Machine-learning estimates, not calculations

1. V(110)–LiNbO3(11−20) interface: ML-estimated r2SCAN+rVV10 (remark: this method failed a lab check: a work of adhesion's change between two substrates) interface separation energy 3 J/m2
2. tetragonal Ba3In2O6(001) on half-Heusler ZrCoBi(110): ML-estimated r2SCAN+rVV10 work of separation per unit area 1.6 J/m2
3. CsCl-type YbIn(100) on cubic LaRu2(100): ML-estimated r2SCAN+rVV10 work of separation per unit area 3.1 J/m2
4. orthorhombic Cr3C2(001) on tetragonal ZnGeP2(100): ML-estimated r2SCAN+rVV10 (remark: this method failed a lab check: work of separation) work of separation per unit area 3.1 J/m2
5. orthorhombic FeSe2(010) on tetragonal SnO2(101): ML-estimated r2SCAN+rVV10 work of separation per unit area 1.3 J/m2
6. I41/a SrMoO4(001) on P-31m SrSb2O6(10-12): ML-estimated r2SCAN+rVV10 work of separation per unit area 1.1 J/m2
7. hexagonal Mo2GaC(0001) on hexagonal YGa2(0001): ML-estimated r2SCAN+rVV10 work of separation per unit area 3.7 J/m2
8. trigonal AlPO4(0001) on rhombohedral KPrO2(0001): ML-estimated r2SCAN+rVV10 work of separation per unit area 1.2 J/m2
9. hexagonal Sm(0001) on cubic ScPt(110): ML-estimated r2SCAN+rVV10 work of separation per unit area 2.5 J/m2
10. rhombohedral Ga2O3(01-12) on rhombohedral NaHF2(11-20): ML-estimated r2SCAN+rVV10 work of separation per unit area 0.9 J/m2
11. monoclinic Pt3Si(110) on hexagonal Tc(0001): ML-estimated r2SCAN+rVV10 work of separation per unit area 4.7 J/m2
12. CrB-type TaB(111) on tetragonal Ti2N(110): ML-estimated r2SCAN+rVV10 work of separation per unit area 4.3 J/m2
13. Ibam SiSe2(110) on F-43m GaP(110): ML-estimated r2SCAN+rVV10 work of separation per unit area 0.3 J/m2
14. Pm-3m TlBr(110) on F-43m LiZnP(110): ML-estimated r2SCAN+rVV10 work of separation per unit area 0.8 J/m2
15. hexagonal PdTe(10-10) on cubic PbSe(100): ML-estimated r2SCAN+rVV10 (remark: this method failed a lab check: work of separation) work of separation per unit area 0.4 J/m2
16. cubic SrHg(100) on cubic LaPt2(100): ML-estimated r2SCAN+rVV10 work of separation per unit area 2 J/m2
17. La(111)–TiSi-terminated Ti5Si3(0001) interface: ML-estimated r2SCAN+rVV10 (remark: this method has passed no lab check, and failed one on pairs that react) interface separation energy 2.6 J/m2
18. trigonal TiS2(0001) on cubic Rb2S(111): ML-estimated r2SCAN+rVV10 work of separation per unit area 0.3 J/m2
19. Fm-3m Pd(111) on Pm-3m FeCo(110): ML-estimated r2SCAN+rVV10 work of separation per unit area 4.1 J/m2
20. orthorhombic TiGe2(010) on cubic FeNi3(111): ML-estimated r2SCAN+rVV10 work of separation per unit area 3.3 J/m2
21. rhombohedral PdCoO2(01-12) on cubic CdTe(110): ML-estimated r2SCAN+rVV10 (remark: this method failed a lab check: work of separation) work of separation per unit area 0.6 J/m2
22. orthorhombic NbB(010) on tetragonal Bi2O2Te(101): ML-estimated r2SCAN+rVV10 (remark: this method failed a lab check: work of separation) work of separation per unit area 2.8 J/m2
23. rhombohedral Ti8C5(01-12) on cubic ZnGa2O4(100): ML-estimated r2SCAN+rVV10 (remark: this method failed a lab check: work of separation) work of separation per unit area 3.6 J/m2
24. tetragonal CoGa3(001) on WC-type MoP(10-10): ML-estimated r2SCAN+rVV10 work of separation per unit area 3 J/m2
25. InSe(0001) (P6_3/mmc) on tetragonal CdAs2(100): ML-estimated r2SCAN+rVV10 work of separation per unit area 0.4 J/m2
26. cubic Cu3Au(111) on CsCl-type ThTe(111): ML-estimated r2SCAN+rVV10 work of separation per unit area 2.6 J/m2
27. trigonal Ni2In3(0001) on hexagonal Sm(0001): ML-estimated r2SCAN+rVV10 work of separation per unit area 2.5 J/m2
28. WC-type MoP(10-11) on rhombohedral MoB2(10-14): ML-estimated r2SCAN+rVV10 work of separation per unit area 3.3 J/m2
29. R-3m PtCoO2(0001) on P-3m1 Sc2C(0001): ML-estimated r2SCAN+rVV10 work of separation per unit area 6.3 J/m2
30. P6/mmm MgB2(10-11) on I4/mmm WSi2(110): ML-estimated r2SCAN+rVV10 work of separation per unit area 3 J/m2
31. SnSe(100) (Pnma) on tetragonal PdS(101): ML-estimated r2SCAN+rVV10 work of separation per unit area 0.6 J/m2
32. Cu(111)–β-silicon nitride-type Si3N4(10−10) interface: ML-estimated r2SCAN+rVV10 (remark: this method failed its lab check) interface separation energy 2.1 J/m2